# Values estimated by a neural network

We ran ML-r2SCAN+rVV10 on the tetragonal Sn (100)/cubic Cu (100) interface and found that its contact potential is -0.49 eV. When the hexagonal SrPd5 (10-10)/cubic Au (111) interface is calculated with ML-r2SCAN+rVV10, the contact potential is -0.13 eV. When Fm-3m Al(111) on P63/mmc Mo2GaC(0001), fit 2 is calculated with ML-r2SCAN+rVV10, the contact potential is -0.58 eV. We ran ML-r2SCAN+rVV10 on the tetragonal RuO2 (101)/cubic Cu (100) interface, fit 3 and found that its contact potential is 0.66 eV. When the cubic Mo3Ge (111)/cubic ScPd3 (111) interface is calculated with ML-r2SCAN+rVV10, the contact potential is -0.39 eV. When the cubic LaSe (100)/tetragonal Pt2Si (101) interface is calculated with ML-r2SCAN+rVV10, the contact potential is -2.68 eV. We ran ML-r2SCAN+rVV10 on the orthorhombic IrGe (001)/cubic FeCo (110) interface and found that its contact potential is -0.31 eV. When the cubic Na (110)/hexagonal WN (10-12) interface is calculated with ML-r2SCAN+rVV10, the contact potential is -1.57 eV. We ran ML-r2SCAN+rVV10 on the tetragonal Nb3Si2 (100)/hexagonal V2AlC (0001) interface and found that its contact potential is -1.34 eV. When the orthorhombic SrRuO3 (010)/cubic TaC (100) interface is calculated with ML-r2SCAN+rVV10, the contact potential is 1.18 eV. When the monoclinic TaTe2 (20-1)/rhombohedral LaCuO3 (01-12) interface is calculated with ML-r2SCAN+rVV10, the contact potential is -1.17 eV. We ran ML-r2SCAN+rVV10 on P-6m2 TaN(11-20) on Cmcm ZrSi2(021) and found that its contact potential is -0.32 eV. When the tetragonal Ti5Si4 (101)/cubic Cu (110) interface is calculated with ML-r2SCAN+rVV10, the contact potential is -0.06 eV. We ran ML-r2SCAN+rVV10 on the monoclinic ZrTe3 (10-1)/TiSi2 (111) [Fddd] interface, fit 2 and found that its contact potential is 0.14 eV. When Fm-3m ThGe(100) on P63/mmc Ru(10-11) is calculated with ML-r2SCAN+rVV10, the contact potential is -1.20 eV. When the orthorhombic WP2 (010)/hexagonal Pm (0001) interface is calculated with ML-r2SCAN+rVV10, the contact potential is 1.68 eV. We ran ML-r2SCAN+rVV10 on the cubic Cu (110)/hexagonal MnAs (10-11) interface and found that its contact potential is 0.82 eV. We ran ML-r2SCAN+rVV10 on the cubic TbHg (110)/trigonal Ni2In3 (01-11) interface, fit 3 and found that its contact potential is -0.58 eV. When the TiSi2 (111) [Fddd]/hexagonal Mo2GaC (0001) interface is calculated with ML-r2SCAN+rVV10, the contact potential is -0.10 eV. When Fm-3m TiN(100) on P63mc MoN(11-20), fit 4 is calculated with ML-r2SCAN+rVV10, the contact potential is -1.25 eV. We ran ML-r2SCAN+rVV10 on the cubic Cu (111)/orthorhombic ZrGe2 (010) interface and found that its contact potential is 0.82 eV. We ran ML-r2SCAN+rVV10 on P4/mmm NbIr(100) on I4/mcm Cr5B3(001) and found that its contact potential is -0.36 eV. We ran ML-r2SCAN+rVV10 on P6/mmm MgB2(10-11) on P63/mmc Ru(0001), fit 2 and found that its contact potential is -1.50 eV. When the tetragonal W5Si3 (110)/tetragonal Ti3Ge (110) interface is calculated with ML-r2SCAN+rVV10, the contact potential is 1.01 eV. We ran ML-r2SCAN+rVV10 on the tetragonal FeNi (001)/cubic TiN (100) interface and found that its contact potential is 1.80 eV. When the orthorhombic Ir3Si4 (100)/trigonal PtSe2 (0001) interface is calculated with ML-r2SCAN+rVV10, the contact potential is -0.29 eV. When the cubic BaMoO3 (110)/cubic Na (110) interface, fit 4 is calculated with ML-r2SCAN+rVV10, the contact potential is 0.61 eV. When the rhombohedral PdCoO2 (01-12)/cubic LiZn (100) interface is calculated with ML-r2SCAN+rVV10, the contact potential is 1.88 eV. We ran ML-r2SCAN+rVV10 on the orthorhombic Ni2Si (001)/cubic TaN (100) interface and found that its contact potential is 1.65 eV. When the cubic Nb3Ge (110)/cubic Pb (111) interface is calculated with ML-r2SCAN+rVV10, the contact potential is -0.06 eV. When the cubic InTe (110)/cubic Co2FeAl (100) interface is calculated with ML-r2SCAN+rVV10, the contact potential is 0.23 eV. We ran ML-r2SCAN+rVV10 on the orthorhombic NiSi (001)/hexagonal Tm (0001) interface and found that its contact potential is 1.16 eV.